Estimates for ideal, clean interfaces

Within estimated r2SCAN+rVV10, BaMgF₄(010) deposited on SrCuAs(101̄0) is found to have a W_sep of 0.43 J m-2.